Output of a DFT surrogate for real and hypothetical materials (not calculations)

When CaLa2YAs4 [#10] is calculated with ML-r2SCAN+rVV10, the interband ε2 (1 eV) is 10.0. We ran ML-r2SCAN meta-GGA on Zr3TiCu2Ni2Ir4 [C2] and found that its interband ε2 (1 eV) is 35.7. We ran ML-r2SCAN meta-GGA on V4SnSe3 [#139] and found that its interband ε2 (1 eV) is 17.4. When Ba12InSi5 [Immm] is calculated with ML-r2SCAN meta-GGA, the interband ε2 (1 eV) is 15.1.